Estimates for ideal, clean interfaces

| crystal | method | remark | result |
|---|---|---|---|
| orthorhombic ZrPtGe (100) on a cubic CuI (100) substrate | estimated r2SCAN+rVV10 | this method failed a lab check: work of separation | work of interfacial separation 1.72 J/m^2 |
| CuZn (110)–zircon-structured HfSiO4 (101) interface | estimated r2SCAN+rVV10 | this method failed a lab check: a work of adhesion's change between two substrates | work of separation (WoS) 1.16 J/m^2 |
| orthorhombic ScSi (010) on a CsCl-type LiTl (100) substrate | estimated r2SCAN+rVV10 | - | work of interfacial separation 1.44 J/m^2 |
| orthorhombic IrGe (001) on a tetragonal K2PtCl4 (100) substrate | estimated r2SCAN+rVV10 | this method failed a lab check: work of separation | work of interfacial separation 0.35 J/m^2 |